Machine-learning estimates, not calculations

Within estimated HSE06 hybrid DFT, a bismuth dopant on a carbon site adjacent to a vanadium dopant on a silicon site in 4H-SiC (remark: shallow levels aren't counted) is found to have a transition level above valence band (+1/0) of 1.55 eV.
A complex of substitutional Ag on the Zr sublattice and N substituting for O in Hf0.5Zr0.5O2 in hafnia's polar orthorhombic form, with Hf and Zr in alternate (001) planes was studied in estimated HSE06 (remark: shallow levels aren't counted), where its transition level above valence band (+1/0) equals 2.09 eV.
Within estimated HSE06, P on Si's site next to interstitial Cu in diamond cubic Si (remark: shallow levels aren't counted) is found to have a thermodynamic charge transition level (+2/+1) from the valence band of 0.53 eV.
The C_Hf-Sn_Hf complex in HfO2 (Pca21) was studied in ML-HSE06, where its defect-pair binding energy for C_Hf(-2) + Sn_Hf(0) → C_Hf–Sn_Hf(-2) equals 0.76 eV.
C on O's site next to In on Zr's site in monoclinic ZrO2 (P21/c) was studied in surrogate HSE06 (remark: shallow levels aren't counted), where its (0/-3) level measured from the valence band maximum equals 3.24 eV.
Lu on In's site next to Si on In's site in crystalline InGaZnO4, with Ga and Zn ordered in rows was studied in ML-HSE06 (remark: shallow levels aren't counted), where its transition level above valence band (+2/+1) equals 0.01 eV.
An extra Ni atom between lattice sites next to a single Cr interstitial in rutile GeO2 was studied in ML-estimated HSE06, where its pair binding energy (Cr_i(+2) + Ni_i(+2) → Cr_i–Ni_i(+4)) equals -1.05 eV.
Within estimated HSE06, a missing S atom paired with an extra, interstitial N atom in 2H-MoS2 (P63/mmc) (remark: shallow levels aren't counted) is found to have a +1/0 transition level relative to the CBM (downward) of 1.17 eV.
Within ML-HSE06, Br on O's site next to P on Ti's site in anatase TiO2 (I41/amd) is found to have a fixed-charge binding energy for Br_O(+3) + P_Ti(+1) → Br_O–P_Ti(+4) of 0.22 eV.
Calcium at a lanthanum site next to a rhenium atom occupying a lanthanum site in rhombohedral LaAlO3 was studied in ML-predicted HSE06, where its charge-conserving binding energy for Ca_La(-1) + Re_La(0) → Ca_La–Re_La(-1) equals 0.09 eV.
Within estimated HSE06, substitutional Mg on the Ge sublattice next to a Mn_i interstitial in Ge-I is found to have an energy lowering upon pairing, Mg_Ge(-2) + Mn_i(+2) → Mg_Ge–Mn_i(0) of 1.52 eV.